Machine-learning estimates for real and hypothetical materials (not first-principles results):

Formula  Symmetry  System  Functional  Remark  VBM depth below vacuum [eV]
(0001) AgY3GeS7 surface  P6_3  from the bulk band edges  ML-HSE  -  6.2
(0 1 2) YSr2F8 surface  P-1  from the bulk band edges  ML-HSE  -  9.6
(0 1 0) GeNTe surface  C2/m  from the bulk band edges  ML-HSE  -  4.4
NaMgF3  Pnma  (001) surface, from the bulk band edges  ML-r²SCAN  -  9.0
(3 3 1) Na2Sb surface  Fm-3m  from the bulk band edges  ML-r²SCAN  -  3.6
(11-23) B2C3N6 surface  R-3c  from the bulk band edges  ML-HSE  -  7.8
(12-30) Ga2GeO5 surface  P6/m  from the bulk band edges  ML-HSE  -  9.3
KSiHP3O10  C2/c  (10-1) surface, from the bulk band edges  ML-r2SCAN+U  -  8.2
(01-11) Rb3AcAs2O8 surface  P-3m1  from the bulk band edges  ML-HSE  -  6.1
Sc2SnTe4  C2/m  (201) surface, from the bulk band edges  ML-HSE  -  4.8
(10-11) TbCsSe2 surface  R-3m  from the bulk band edges  ML-HSE  4f levels left out  4.4
(0 0 1) PdFe2S4 surface  P2_1/c  from the bulk band edges  ML-r2SCAN+rVV10  -  6.0
(1 -1 0) PbP2O7 surface  P-1  from the bulk band edges  ML-HSE  -  9.9
(0 0 1) FeAl3Ca6O12 surface  Pma2  from the bulk band edges  ML-HSE  -  6.1
(0 1 0) TcSnAs2O8 surface  P2_1/m  from the bulk band edges  ML-r2SCAN+U  -  6.6
(0 1 0) Ni3OF5 surface  Pmn2_1  from the bulk band edges  ML-r2SCAN+U  -  7.1